# A fitted model's guesses for possibly hypothetical materials (not simulated directly)

Within ML-r2SCAN+rVV10, Hg2AuAlSe4 in I-42m, no. 121 is found to have a shear modulus of 14 GPa.
TaTcMo2 in P4/mmm, no. 123 was studied in ML-r2SCAN, where its shear modulus equals 127 GPa.
TiB2/InGaP2 (110) was studied in ML-r2SCAN with HSE06 band edges (remark: this method failed a lab check), where its electron barrier equals 0.7 eV.
Y2GeIr2 in Cmc2_1, no. 36 was studied in ML-r2SCAN, where its phonon-limited resistivity at 300 K equals 81 μΩ cm.
Within ML-r2SCAN, the (010) face of Ag2ZnSiS4 in Pmn2_1, no. 31 is found to have a surface energy of 0.2 J/m².
The (111) face of Fe3Ge in Pm-3n, no. 223 was studied in ML-r2SCAN, where its work function equals 4.4 eV.
Within ML-r2SCAN+rVV10 with HSE06 band edges, the La (111)–LiF (110) (rock salt type) interface is found to have an electron barrier of 4.4 eV.
Within ML-r2SCAN, the (011) surface of Zr3SbTe3As2 in Immm is found to have a surface energy of 0.4 J/m².
the fcc Al (111)/tetragonal SnO2 (100) interface was studied in ML-r2SCAN+rVV10 (remark: this method failed a lab check), where its work of separation equals 2.6 J/m².
NiHf2P6 in Pbca, no. 61 was studied in ML-r2SCAN+rVV10, where its shear modulus equals 89 GPa.
Within ML-r2SCAN, CuCd2AlSe4 in Cm, no. 8 is found to have an electron effective mass of 0.12 electron masses.
The (100) face of Gd(NH2SO3)3·H2O in P-1, no. 2 (from the bulk band edges) was studied in ML-HSE06, where its ionization energy equals 8.6 eV.
Within ML-r2SCAN+rVV10, CaGa2SnP4 in Pc, no. 7 is found to have a mean lattice thermal conductivity with one isotope of each element at 300 K by the Boltzmann equation in r2SCAN of 4 W/(m K).
Within ML-r2SCAN, InGa(BO3)2 in R-3, no. 148 is found to have a shear modulus of 95 GPa.
Within an ML model of a learned potential, a-Si0.78La0.22O1.89 is found to have a density of 3.1 g/cm³.
the Ir (001)–CoSi (001) (FeSi type) interface was studied in ML-r2SCAN+rVV10 (remark: this method failed a lab check), where its work of separation equals 4.9 J/m².